Predictions of a model fitted to DFT for materials that may not exist (not calculations):

When orthorhombic CuSn3 (Cmcm) is calculated with ML-r²SCAN, the intraband plasma frequency is 7.02 eV.
We ran ML-r²SCAN on hexagonal ordered Sc2CTe0.5Se0.5 (P-6m2) and found that its estimated VBM–CBM gap is 0.00 eV.
We ran ML-r²SCAN+rVV10 on Al20Si3GeSb12Te4 (P-1) and found that its shear modulus is 30.1 GPa.
We ran ML-r²SCAN on cubic ordered Ta0.75Nb0.25AlGa2 (Im-3m) and found that its intraband plasma frequency is 3.80 eV.
We ran ML-HSE06 with spin–orbit coupling on GaSb0.4375As0.5625/In0.1875Al0.8125As0.375P0.3125Sb0.3125 on a (001) InP substrate (remark: this method failed a lab check) and found that its band offset VBM(GaAs0.5625Sb0.4375) − VBM(In0.1875Al0.8125As0.375P0.3125Sb0.3125) is 0.49 eV.
When antisite S on the Bi sublattice in monoclinic YBi3S6 (P21/m) (in the growth that favours it most) is calculated with ML-r²SCAN+rVV10 with HSE06 band edges (remark: further charges may be stable), the formation energy ΔEf with the Fermi level at the center of the bandgap is 1.29 eV.
We ran ML-r²SCAN on a (010)-oriented surface of monoclinic ScHO (P21/c) (from the bulk band edges) and found that its E_vac − E_VBM is 6.02 eV.
When monoclinic BaCaCoF6 (C2/c) is calculated with ML-HSE, the ε∞ is 2.10.